compound, space group, system, theory, remark, result
Cu3TaO2S2, Cmm2, at 300 K, ML-r2SCAN, -, lattice thermal conductivity without isotope scattering 2.65 W m-1 K-1
orthorhombic Ra12Sr3Hf5Zr10O45, "Cmc21, #36", "neutral oxygen-site vacancy, O-rich", ML-r2SCAN, -, ΔE_f 6.45 eV
rhombohedral EuIr3Ge7, "R-3c, #167", -, ML-r2SCAN, -, estimated bandgap energy 0.00 eV
"KMgH3 (110) on SrN2O6 (110), lattice match 2", -, -, ML-r2SCAN+rVV10 with HSE06 band edges, -, hole barrier from the film into the substrate 3.39 eV
monoclinic Cs3Y(PO4)2, "P21, #4", substitutional magnesium impurity at the yttrium site, ML-DD-RSH-CAM, further charges may be stable, (0/-) acceptor level above the valence band 2.91 eV
PbF2 (111)/Ti5Si3 (10-10), -, -, ML-r2SCAN+rVV10, this method failed a lab check, work of interfacial separation 2.62 J m⁻²
monoclinic Mn2Tl4CdI2Cl8, "P21/m, #11", -, ML-r2SCAN+rVV10, -, CBM effective mass 0.66 m₀
orthorhombic KBePO4·H2O, "Pmn21, #31", -, ML-r2SCAN, -, CBM effective mass 0.52 m₀